# A fitted model's guesses for real and hypothetical materials (not simulated directly)

| Compound | Symmetry | Theory | Result |
|---|---|---|---|
| (100) triclinic Co3 Li5 Ni2 O10 surface | P-1, #2 | ML-r2SCAN meta-GGA | surface energy σ 1.1 J m⁻² |
| WNi4 deposited on GaN(10-10) | - | ML-r2SCAN meta-GGA | interfacial energy γ 2.1 J m⁻² |